CaNiCuSi (R3m) by ML-DFT-r2SCAN => absorption of a small sphere in water (700 to 1350 nm) 5.68 μm²/μm³
Ca$_5$Hf$_4$Zn$_5$Ni$_5$Pd (Pnma) by ML-DFT-r2SCAN => absorption of a small sphere in water (700 to 1350 nm) 5.47 μm²/μm³
ScIn$_2$Bi (P4/mmm) by ML-r2SCAN+rVV10 => absorption of a small sphere in water (700 to 1350 nm) 3.29 μm²/μm³
Mg$_8$Rh$_2$Hg (Cmmm) by ML-DFT-r2SCAN => absorption of a small sphere in water (700 to 1350 nm) 4.68 μm²/μm³
Co4Ni8Zn3Ga (P4/mmm) by ML-DFT-r2SCAN => absorption of a small sphere in water (700 to 1350 nm) 4.05 μm²/μm³
AgZn6Ti12 (R-3) by ML-DFT-r2SCAN => absorption of a small sphere in water (700 to 1350 nm) 4.26 μm²/μm³
Cu$_4$IrSn (P4/mmm) by ML-DFT-r2SCAN => absorption of a small sphere in water (700 to 1350 nm) 4.47 μm²/μm³
Re$_5$Au$_2$ (I4/mmm) by ML-DFT-r2SCAN => absorption of a small sphere in water (700 to 1350 nm) 3.32 μm²/μm³